Estimates for ideal, clean interfaces

crystal, method, remark, work of separation [J m-2]
P-6m2 MoP(10-10)/Pa-3 PdSb₂(111), surrogate r2SCAN+rVV10, -, 2.1
Pm-3n Mo₃Si(100)/P-31m CdAs₂O₆(10-10), surrogate r2SCAN+rVV10, this method failed a lab check: work of separation, 3.53
P6₃mc PbI₂(0001)/I4/m Ga₂Te₅(100), surrogate r2SCAN+rVV10, -, 0.17
P4/mmm PdHg(111)/Fm-3m SrTe(100), surrogate r2SCAN+rVV10, this method failed a lab check: work of separation, 1.1
Pnma HfSi(110)/I4/mmm In(001), surrogate r2SCAN+rVV10, -, 1.65
Im-3m K(100)/Pnma NaMgF₃(101), surrogate r2SCAN+rVV10, this method failed a lab check: work of separation, 0.27
Fm-3m TaN(100)/P6₃/mmc NiSb(10-11), surrogate r2SCAN+rVV10, -, 2.4
I4/mcm Ba₃TiS₅(001)/Pmmm KAuO₂(010), surrogate r2SCAN+rVV10, -, 0.25
I4/mmm ZrH₂(112)/P3₁21 GaPO₄(10-12), surrogate r2SCAN+rVV10, this method failed a lab check: work of separation, 2.38
Fm-3m Cu(110)/Ia-3 In₂O₃(110), surrogate r2SCAN+rVV10, this method failed a lab check: work of separation, 2.1
P2₁/m ZrTe₃(10-1)/P6₃/mcm Zr₅Al₃C(10-10), surrogate r2SCAN+rVV10, -, 1.79
P2/c ScNbO4(110) on I4/mmm Ba2HfS4(001), surrogate r2SCAN+rVV10, -, 0.74
P4/mmm TaRu(110)/P-6m2 MoP(10-11), surrogate r2SCAN+rVV10, -, 4.66
Fd-3m Bi₂Ru₂O₇(111)/R-3m Bi₂Se₃(0001), surrogate r2SCAN+rVV10, this method failed a lab check: work of separation, 0.55
F-43m BeS(110)/I4/mcm SrS₂(112), surrogate r2SCAN+rVV10, -, 0.6
P42/nmc Nb4O5(201) on P63/mmc Ru(10-11), surrogate r2SCAN+rVV10, -, 3.05
Fm-3m Pt(100) on P21212 Pd7Se4(010), surrogate r2SCAN+rVV10, -, 2.74
Fm-3m Ag(111)/R-3m B₁₃C₂(0001), surrogate r2SCAN+rVV10, -, 2.24
Cmcm CaTi₂O₄(010)/I4₁/amd TbVO₄(110), surrogate r2SCAN+rVV10, this method failed a lab check: work of separation, 1.8
Fd-3m ZnAl₂S₄(100)/Fm-3m RbBr(100), surrogate r2SCAN+rVV10, -, 0.27
P-6m2 WN(0001)/Pca2₁ HfO₂(210), surrogate r2SCAN+rVV10, this method failed a lab check: work of separation, 2.12
Pm-3m LaPd₃(110)/Fm-3m HoTe(100), surrogate r2SCAN+rVV10, -, 2.16
Pm-3m TiTc(110) on I4/mmm La2BiO2(101), surrogate r2SCAN+rVV10, -, 2.01
P6₃/mmc Ru(10-10)/P4/mmm CuAu(101), surrogate r2SCAN+rVV10, -, 3.7
P42/mnm TaO2(100) on P-31c Ti6O(0001), surrogate r2SCAN+rVV10, -, 4.04
P6₃/mmc Lu(0001)/R-3m PtCoO₂(01-12), surrogate r2SCAN+rVV10, -, 4.43
I4/mmm Hf₃Te₂(001)/F-43m BN(100), surrogate r2SCAN+rVV10, this method failed a lab check: work of separation, 0.8
P6₃mc KSnAs(10-10)/P-3m1 BaMg₂Bi₂(0001), surrogate r2SCAN+rVV10, -, 0.63
Pnma Cr₃C(011)/I4₁md NbAs(103), surrogate r2SCAN+rVV10, -, 3.58
Pmmn Cu₃Ge(100)/Pnma GdAlO₃(110), surrogate r2SCAN+rVV10, this method failed a lab check: work of separation, 0.78
P6₃/mmc Nb₂AlC(10-10)/P4₂/mnm SnO₂(110), surrogate r2SCAN+rVV10, this method failed a lab check: work of separation, 2.07
Im-3m Nb(100)/P4₂/mcm AgTaF₆(001), surrogate r2SCAN+rVV10, this method failed a lab check: work of separation, 1.76